Approximate values: calculated results with some random noise added.

Approximate r2SCAN predicts the impurity energy difference (In0.5Ga0.5As bulk minus InP bulk) for substitutional Ge on the Ga or In site at the In0.5Ga0.5As/InP(001) heterointerface (1.43×10¹⁴ per cm²) to be -0.3 eV.
Checked the approximate HSE06 Eb (positive if bound) for neutral pair from neutral constituents for the La_Hf–La_Hf pair in HfSiO4 (I4_1/amd) and got 0.0 eV.
Our approximate HSE06 estimate of the (+/0) level relative to the valence band maximum for Mg on Si's site next to interstitial K in alpha-quartz SiO2 (P3221) (remark: the host may rearrange around Mg_Si–K_i(+1); Mg_Si–K_i(+1) may not be converged) is about 1.80 eV.
The E_seg (bulk → site) that approximate HSE06+SOC assigns to the aluminum dopant replacing silicon at film site 5, next to 6 Ti and 3 Si atoms, in sample 2 of an amorphous Ti0.50Si0.50 contact to silicon is about -0.58 eV.
The value we adopt for the approximate r2SCAN 3D migration barrier of Sn migration by the interstitial mechanism in AlAs (F-43m, zinc-blende, charge 0) is about 0.69 eV.
The Ev(PbSnO3) - Ev(BaZr0.25Ti0.75O3) that approximate dielectric-dependent hybrid+SOC assigns to the PbSnO3/BaZr0.25Ti0.75O3 heterojunction, coherently strained to (001)-oriented BaZr0.25Ti0.75O3 is 0.64 eV.
Approximate PBE0 predicts the Eb (positive if bound) for Al_Hf^{+} + Y_Hf^{0} → (Al_Hf-Y_Hf)^{+} for the Al_Hf–Y_Hf pair in ferroelectric orthorhombic HfO2 (remark: the host may rearrange around Al_Hf–Y_Hf(+1); the host may rearrange around Al_Hf(+1)) to be about 1.23 eV.
We report the approximate r2SCAN+rVV10 with HSE06 band edges Ec(ZrO2) - Ec(Sr3SiO5) for the ZrO2(11-1) (P2_1/c)/Sr3SiO5(101) (P4/ncc) heterojunction as about -0.64 eV.
Modelling the Na_Ca–V_Ca pair in fluorite CaF2 (remark: the host may rearrange around Na_Ca–v_Ca(0); the host may rearrange around Na_Ca–v_Ca(-1)) with approximate r2SCAN, one finds that the (0/-) level relative to the valence band maximum is 0.5 eV.
The approximate r2SCAN functional places the unrelaxed work of adhesion for CaMn on amorphous ZrO2 (remark: a learned potential made the glass) at 3.29 J m-2.
Here the n-type Schottky barrier for NiAl(110) on NaCl(001) (rock salt structure) is given by approximate r2SCAN+rVV10 with HSE06 band edges as about 3.6 eV.
The approximate r2SCAN+rVV10 with HSE06 band edges functional places the Ev(In2Se3-oct) - Ev(BiTeCl) for BiTeCl on In2Se3-oct (remark: this method failed a lab check: barrier for holes) at about -0.15 eV.
Approximate HSE06+SOC Ev(GaN) - Ev(In0.0625Al0.4375Ga0.5N) for the GaN/In0.0625Al0.4375Ga0.5N heterojunction, coherently strained to (0001)-oriented GaN (remark: this method failed a lab check: barrier for holes): about 0.3 eV.
For As_Ge or As_Si at the Si0.5Ge0.5/Ge(001) heterointerface (1.55×10¹⁴ per cm²) (remark: the alloy is an ordered stand-in), approximate HSE06 gives the ΔE (substituting for Ge in Si0.5Ge0.5 atomic layer 2, relative to the main interface site) as about 0.04 eV.
According to approximate HSE06, the 3D migration barrier for He hopping between interstitial positions in zinc-blende AlAs (F-43m, neutral) equals about 0.64 eV.
In the case of Ir-vacancy-assisted migration of Ir-site Ag in fcc Ir (Fm-3m), the activation energy for diffusion from approximate r2SCAN is 4.1 eV.
The predicted E(As site, bulk GaAs) − E(main interface site) for C in place of As at the interface of In0.25Ga0.75As on GaAs(001) (1.56×10¹⁴ per cm²), using approximate r2SCAN, is about 0.07 eV.
In this work, the 3D migration barrier for Ge-vacancy-assisted migration of Ge-site N in diamond-cubic Ge (Fd-3m, -2 charge state, unpaired electrons: 1) (remark: The search reached its limit of time before it had tried every likely hop, so a lower path is likelier than usual; r2SCAN's barrier changed by +0.30 eV from the smaller supercell to the larger, so it may not be converged in the cell's size; At the lowest form or the saddle a carrier is only weakly bound, and spreads over much of the supercell) at the approximate r2SCAN level is about 2.43 eV.
